Predictions of a model fitted to DFT for real and hypothetical materials (not first-principles results).

We ran ML-r²SCAN on ScCaSr2Ag (P4/mmm) and found that its interband imaginary permittivity ε″ at 0.5 eV is 64.